Machine-learning estimates, not calculations

wurtzite GaN, nearest-neighbor pair of the gallium vacancy and yttrium substituting for gallium; ML-predicted HSE06; binding energy when E_F lies at the valence band's top: 0.46 eV